Estimates, from a fitted model

# ML-estimated forbidden gap [eV]
B5Li3O10Zn 4.69
CuIn0.77Al0.23S2 1.73
IrMnO7Sr3 0.48
CsCBr3 3.61
NiH6C2O7 4.11
CsNi0.2Co0.8P3O9 3.99
CdCrO6Pd2Sm 1.35
BaMg3O14Zn10 3.60
CeBe3P3 0.44
SnTe0.05S0.95 1.07
PbS3Sr 1.48
MgS3Sn 2.31
Sm0.98Ce0.02N 1.29
Mg2CuCl2O2 2.36
BaGeK2Se4 2.77
Rb5Na6(BO2)11 5.63